Estimates, from a fitted model

Columns: ML-estimated highest phonon frequency [wavenumbers]; ML-estimated formation enthalpy per atom [eV per atom]
Mn3Cd4Br4O20 | 810 -0.82
K10Bi3ScS2O17 | 930 -1.96
K2PdC4 | 2400 0.07
CdH2CClO3 | 3100 -1.20
Ge0.96Sn0.04Te | 140 -0.21
Sm2BaO4 | 560 -3.56
RbCdPdO3F | 690 -1.34
Gd0.98Lu0.02Ga3B4O12 | 1300 -2.71
ZnCs2Br | 120 -1.00
NdTa6.44Nb0.56O19 | 950 -3.16
Li2Cr2CuO8 | 930 -1.78
Al2BaS4 | 520 -1.81
Sr2Mg2BrF7 | 530 -3.82
Ho2.4Gd0.6C3O2 | 1400 -1.87
Ca3EuMoPtO9 | 780 -2.65
Ga0.8835Co0.0465O | 700 -2.01